TiCu contact to zinc oxide (10-10) by ML-r2SCAN with HSE06 band edges (remark: this method failed a lab check) -> barrier height ΦBn -0.27 eV
amorphous Ge18Si16Ga7Te46Se13 by ML-hybrid DFT (HSE06) (remark: a learned potential made the glass) -> predicted bandgap without tail states 1.65 eV
Sn₄PtTe₂(10-11) surface (P-3m1, trigonal) by ML-DFT (r2SCAN) -> E_vac − EF 4.43 eV
Mn₂MoH₁₈C₆O₁₈ (P2₁, monoclinic), hydrogen-site vacancy by ML-r2SCAN with HSE06 band edges (remark: further charges may be stable) -> donor level (+/0) above Ev 0.80 eV
RhMo₈Fe₂ (Pmmm, orthorhombic) by ML-DFT (r2SCAN) -> ωp 3.62 eV
Mo₂WSb₄AsTe₂ (C2/m, monoclinic) by ML-evGW0 -> predicted electronic band gap 0.82 eV
Ti₄LaCa₆Ge₉ (Cmmm, orthorhombic) by ML-DFT (r2SCAN) -> predicted electronic band gap 0.00 eV
In₀.₃₁₂₅Ga₀.₆₈₇₅As₀.₇₅Sb₀.₂₅/In₀.₈₇₅Al₀.₁₂₅As₀.₅₆₂₅P₀.₄₃₇₅, pseudomorphic on InAs₀.₅P₀.₅(001) by ML-HSE06 + SOC (remark: this method failed a lab check) -> ΔEc (In₀.₈₇₅Al₀.₁₂₅As₀.₅₆₂₅P₀.₄₃₇₅ relative to In₀.₃₁₂₅Ga₀.₆₈₇₅As₀.₇₅Sb₀.₂₅) 0.13 eV